Properties predicted by machine learning for materials that may not exist

Within ML-r2SCAN, AcEr3MgMn2Se3S6 (P-1) (at 300 K) is found to have a lattice thermal conductivity κ_l in the absence of isotopic disorder of 1.33 W m-1 K-1.